Surrogate-model predictions

Q: What does ML-predicted r2SCAN+rVV10 give for SiO2 (100) (P41212) deposited on LiAlGe (110) (F-43m)?
A: The work of separation per unit area is 2.3 J m⁻².